Estimated by a model fitted to DFT

rock-salt LaBi(100) on top of vacancy-ordered double perovskite Cs2ZrCl6(100) was studied in ML-estimated r²SCAN+rVV10 (remark: this method failed a lab check: work of separation), where its work of separation equals 0.19 J/m².